Machine-learning estimates for materials that may not exist:

ErO(NO₃) in Aem2 / ML-r2SCAN / electronic permittivity: 3.04
Li₂SiTe₂O in Cmc2₁ / ML-r2SCAN / electronic permittivity: 5.19
Sr₅CaO₆ in C2/m / ML-r2SCANh / electronic permittivity: 3.38
technetium ditelluride in P-1 / ML-HSE06 / electronic permittivity: 15.0
Ra₂PrInTe₅ in Cmc2₁ / ML-HSE06 / electronic permittivity: 7.20
K₃TaTe₄ in P-43m / ML-HSE06 / electronic permittivity: 4.01
BaAgPO₄ in C2/m / ML-HSE06 / electronic permittivity: 2.94
ZrTiRu₂O₈ in P2/c / ML-r2SCAN / electronic permittivity by r2SCAN: 10.0
C6H12O in P21 / ML-r2SCAN / electronic permittivity: 2.31
CsPu(PO₄)₂ in P-3 / ML-r2SCAN+U and HSE06 / electronic permittivity: 3.05
LiScSe2 in Fd-3m / ML-r2SCAN / electronic permittivity by r2SCAN: 7.05
NaGaSe₂ in Pna2₁ / ML-r2SCAN / electronic permittivity by r2SCAN: 4.83
Cs₄KS₅ in Cm / ML-r2SCAN / electronic permittivity by r2SCAN: 3.18
Sr₁₀Ca₂Bi₂As₃N₃ in C2/m / ML-r2SCAN / electronic permittivity by r2SCAN: 8.2
ThFe₄P₁₂ in Im-3 / ML-B3LYP / electronic permittivity: 18.0
BaIn2Se4 in Fddd / ML-r2SCANh / electronic permittivity: 5.41
MgRuF₆ in R-3 / ML-HSE06 / electronic permittivity: 2.38
zinc gallium telluride in I-42m / ML-r2SCAN and r2SCAN+rVV10 / electronic permittivity: 9.3
potassium metaaluminate in P2₁/c / ML-PBEsol / electronic permittivity: 2.71
HoNbO4 in I41/amd / ML-r2SCAN and HSE06 / electronic permittivity: 3.67
AlGeTe₃ in P-31m / ML-HSE06 / electronic permittivity: 9.9
MgSi₂B₁₂ in C2/m / ML-r2SCAN / electronic permittivity: 8.7
Cs₂AgCrSe₄ in P2₁/c / ML-HSE06 / electronic permittivity: 5.37
Rb₂Sb₄O₁₁ in P2₁/m / ML-r2SCAN / electronic permittivity: 3.27